Properties predicted by machine learning for possibly hypothetical materials (not calculations):

According to ML-HSE06 hybrid DFT, the (131) surface of BaFe2S4 in Fddd (from the bulk band edges) has an E_vac − E_VBM of 6.34 eV. According to an ML model of a dielectric-dependent hybrid with spin–orbit coupling, SrHf0.5Ge0.5O3/NaNbO3 on AgNbO3(001) (remark: this method failed a lab check) has a barrier height for holes going from the first layer to the second layer of -0.33 eV. At the ML-r2SCAN meta-GGA level, RhRu5Hf6 in Immm, No. 71 shows a plasma frequency ωp of 4.06 eV. At the ML-r2SCAN meta-GGA level, amorphous zirconium yttrium hafnium oxynitride (Zr0.52Y0.33Hf0.15O1.548N0.191) (remark: a learned potential made the glass) shows a static dielectric constant of 22.7. At the ML model of the study of adsorption in HSE06 (starting from r²SCAN's structures) level, GaCd2LiS4 (001) in I-42m, No. 121 shows a sulfur adsorption energy calculated with the HSE06 hybrid functional of 0.81 eV. At the ML-r²SCAN with hybrid band edges level, amorphous Si0.6Ti0.4O2 on Ge (remark: a learned potential made the glass; this method failed a lab check) shows a barrier height for electrons going from the semiconductor to the insulator of 2.26 eV. At the ML-r²SCAN+rVV10 with HSE06 band edges level, a HfB12(110)/tetragonal HfO2(100) Schottky contact (remark: this method failed a lab check) shows a φBn of 2.10 eV. According to ML-r²SCAN with HSE06's shift, amorphous Ta81Co19 oxynitride with 39% N (remark: a learned potential made the glass; this method failed a lab check) has a predicted Eg (Tauc) of 3.29 eV.